The numbers that follow are not calculations or measurements: all are machine-learned estimates of what the specified method would give. Some random noise has been added.

The estimated r2SCAN result for the film-substrate work of separation (including relaxation, with the impurity remaining on the surface where it is more stable) of a film of Cd(0001) on LiTaO3(11-20) (lithium niobate structure) with Cl at 9.8 atoms per nm² at the interface (remark: not checked against measurements) is 0.5 J/m2.
For the neutral-pair binding energy for the first-neighbour pair formed by S occupying one Si site and substitutional Be on the Si site in SiGe, ordered as zinc blende (the real alloy is random), the estimated HSE06 value is 1.6 eV.
The predicted film-substrate work of separation (including relaxation, with the impurity remaining on the surface where it is more stable) for Sn(100) on Al-ended 211 MAX-type V2AlC(0001) with H at 1.17 monolayer coverage trapped beneath the film (remark: this method has passed no lab check, and failed one on pairs that react), using estimated r2SCAN+rVV10, is 0.8 J/m².
The entry for interstitial Cu at the ErSi/SiGe(001) interface (remark: an idealized interface) records the estimated r2SCAN dopant segregation energy as about -2.0 eV.
Result for the nearest-neighbour configuration of a single P atom replacing Si and Be occupying one Si site in SiC (F-43m) (remark: all defects neutral), estimated HSE06 level, pair binding energy: 2.7 eV.
In the estimated r2SCAN description of Al at an interstitial site at the junction of SrSi and Si(110) (remark: an idealized interface), the segregation energy per dopant atom is -2.6 eV.
We consider the nearest-neighbour pair of a single H atom replacing Ge and Pt occupying one Si site in SiGe, ordered as zinc blende (the real alloy is random), for which the estimated HSE06 neutral-state binding energy is about 2.2 eV.
According to estimated r2SCAN, the segregation energy (energy change on moving the dopant from inside the semiconductor to its most stable interface site) for an interface between BeAu and Si(001) containing In on the Si sublattice (remark: an idealized interface) equals about -1.7 eV.
Checked the estimated r2SCAN segregation energy (final minus initial energy as the dopant leaves the semiconductor interior for the best interface site) for S substituting for Ge at the buried interface of GdSi2-covered Ge(111) (remark: an idealized interface) and got -2.9 eV.
